Surrogate-model predictions

## copper(I) oxide [Pn-3m], chromium–nitrogen defect pair (Cr_i–N_O)
surrogate HSE06 hybrid DFT results
binding energy (energy released on pairing) for (N_O-Cr_i)⁺¹ from N_O⁻¹ + Cr_i⁺²: 1.79 eV

## bixbyite indium(III) oxide, arsenic hopping between interstitial positions, charge state +1
ML-estimated r2SCAN meta-GGA results
migration barrier: 1.24 eV

## hafnon (hafnium orthosilicate), yttrium–magnesium defect pair (Y_Hf–Mg_Hf)
surrogate HSE06 hybrid DFT results
binding energy (energy released on pairing) for (Mg_Hf-Y_Hf)⁻² from Mg_Hf⁻¹ + Y_Hf⁻¹: -0.12 eV

## HZO [Pc], sodium–hafnium defect pair (Na_Zr–Hf_Zr), atomically ordered alloy
surrogate HSE06 hybrid DFT results
binding energy (energy released on pairing) for neutral defects: 0.11 eV

## cubic diamond (carbon), carbon–platinum defect pair (C_i–Pt_C)
surrogate HSE06 hybrid DFT results
binding energy (energy released on pairing) for n-type limit, EF = Ec: 3.61 eV

## BN [F-43m], Hf on B's site next to Hf on B's site
ML-HSE06 hybrid DFT results
binding energy (energy released on pairing) for (Hf_B-Hf_B)⁰ from Hf_B⁰ + Hf_B⁰: 1.85 eV

## tetragonal zirconium dioxide, zirconium-vacancy-assisted migration of zirconium-site calcium, charge state -6
ML-estimated r2SCAN meta-GGA results
migration barrier: 2.96 eV

## InGaZnO4 [P2/m], Fe on Zn's site next to interstitial F, an ordered alloy
surrogate HSE06 hybrid DFT results
binding energy (energy released on pairing) for (Fe_Zn-F_i)⁺¹ from Fe_Zn⁺¹ + F_i⁰: 0.41 eV

## ceria (cerium dioxide) [Fm-3m], hydrogen–tin defect pair (H_i–Sn_Ce)
ML-estimated HSE06 hybrid DFT results
binding energy (energy released on pairing) for EF = Ev + Eg/2: 0.45 eV

## tungsten, tungsten-vacancy-assisted migration of tungsten-site rhenium
estimated r2SCAN meta-GGA results
migration barrier: 2.05 eV

## aluminum nitride, lanthanum–arsenic defect pair (La_Al–As_N)
ML-HSE06 hybrid DFT results
binding energy (energy released on pairing) for neutral defects: -0.07 eV

## disilicon dinitride oxide [Cmc21], phosphorus–silver defect pair (P_N–Ag_Si)
ML-HSE06 hybrid DFT results
binding energy (energy released on pairing) for (Ag_Si-P_N)⁺³ from Ag_Si⁺¹ + P_N⁺²: 4.69 eV

## hafnia [Pca21], vacancy–silver defect pair (V_O–Ag_Hf)
surrogate HSE06 hybrid DFT results
binding energy (energy released on pairing) for EF = Ev + Eg/2: 2.41 eV

## garnet Y3Al5O12, germanium hopping between interstitial positions, charge state +4
surrogate r2SCAN meta-GGA results
migration barrier: 1.28 eV

## 3C-silicon carbide, carbon-vacancy-assisted migration of carbon-site tantalum, charge state +1
estimated HSE06 hybrid DFT results
migration barrier: 6.26 eV

## theta-Al2O3 [C2/m], Hf on Al's site next to Mn on Al's site
ML-predicted HSE06 hybrid DFT results
remark: shallow levels aren't counted
charge-state transition level (+1/0) referenced to the VBM: 2.62 eV

## cassiterite (stannic oxide), tantalum–silicon defect pair (Ta_Sn–Si_Sn)
ML-estimated HSE06 hybrid DFT results
binding energy (energy released on pairing) for (Si_Sn-Ta_Sn)⁺¹ from Si_Sn⁰ + Ta_Sn⁺¹: 0.21 eV

## GaSb [F-43m], Ca migration by the vacancy mechanism, zinc-blende, on Ga's site, paired with a vacancy of Ga, charge -2
surrogate r2SCAN meta-GGA results
migration barrier: 2.05 eV

## A-type lanthana, lanthanum–carbon defect pair (La_i–C_La)
ML-HSE06 hybrid DFT results
binding energy (energy released on pairing) for (C_La-La_i)⁺² from C_La⁻¹ + La_i⁺³: 2.39 eV

## silicon, sulfur–boron defect pair (S_Si–B_Si)
ML-predicted HSE06 hybrid DFT results
binding energy (energy released on pairing) for (B_Si-S_Si)⁺¹ from B_Si⁻¹ + S_Si⁺²: 0.8 eV

## β-silicon nitride [P63/m], beryllium–vacancy defect pair (Be_i–V_N)
ML-HSE06 hybrid DFT results
binding energy (energy released on pairing) for (V_N-Be_i)⁻¹ from V_N⁻¹ + Be_i⁰: 2.71 eV

## cubic scandia [Ia-3], sodium–barium defect pair (Na_i–Ba_Sc)
ML-HSE06 hybrid DFT results
binding energy (energy released on pairing) for (Ba_Sc-Na_i)⁻² from Ba_Sc⁻¹ + Na_i⁻¹: 0.09 eV

## rhombohedral perovskite LAO, sodium–calcium defect pair (Na_Al–Ca_La)
ML-HSE06 hybrid DFT results
binding energy (energy released on pairing) for (Ca_La-Na_Al)⁰ from Ca_La⁻¹ + Na_Al⁺¹: 0.76 eV

## CuAu-I ordered InGaAs2 [P-4m2], Ca on Ga's site next to Ge on Ga's site, an ordered alloy
ML-HSE06 hybrid DFT results
binding energy (energy released on pairing) for (Ca_Ga-Ge_Ga)⁰ from Ca_Ga⁻¹ + Ge_Ga⁺¹: 0.29 eV

## zinc-blende SiGe [F-43m], Bi on Ge's site next to C on Ge's site, an ordered alloy
estimated HSE06 hybrid DFT results
binding energy (energy released on pairing) for EF = Ev + Eg/2: 0.13 eV

## zircon (ZrSiO4), titanium–phosphorus defect pair (Ti_Si–P_Si)
ML-HSE06 hybrid DFT results
binding energy (energy released on pairing) for neutral defects: 1.35 eV

## rhombohedral yttrium oxyfluoride, yttrium-vacancy-assisted migration of yttrium-site zirconium, charge state -2
surrogate r2SCAN meta-GGA results
migration barrier: 3.28 eV

## gallium(III) nitride, hydrogen–sodium defect pair (H_i–Na_Ga)
surrogate HSE06 hybrid DFT results
binding energy (energy released on pairing) for (Na_Ga-H_i)⁺¹ from Na_Ga⁰ + H_i⁺¹: 1.41 eV

## molybdenite (molybdenum disulphide) [P63/mmc], sodium–niobium defect pair (Na_i–Nb_Mo)
ML-HSE06 hybrid DFT results
binding energy (energy released on pairing) for neutral defects: 1.82 eV

## alpha-SnO [P4/nmm], interstitial Fe next to interstitial Sn
ML-HSE06 hybrid DFT results
remark: shallow levels aren't counted
charge-state transition level (+2/+1) referenced to the VBM: 0.46 eV

## zinc-blende ZnS, ruthenium hopping between interstitial positions, charge state +2
ML-predicted r2SCAN meta-GGA results
migration barrier: 1.22 eV

## alpha-quartz SiO2 [P3221], interstitial K next to interstitial O
surrogate HSE06 hybrid DFT results
binding energy (energy released on pairing) for (K_i-O_i)⁰ from K_i⁺¹ + O_i⁻¹: 1.7 eV